Approximate values from a learned model for real and hypothetical materials (not calculations)

compound  theory  remark  n-type SBH [eV]
ScRh/β-Ga₂O₃(010) stack  ML-r2SCAN with HSE06 band edges  this method failed a lab check  0.05